Surrogate-model predictions

surrogate HSE06 predicts that the nearest-neighbour pair of F at a site normally held by As and Y on the Ga sublattice in CuAu-I ordered InGaAs2 (P-4m2) (an ordered alloy) (remark: shallow levels aren't counted) has a ε(+2/+1) referenced to the valence band edge of 0.38 eV.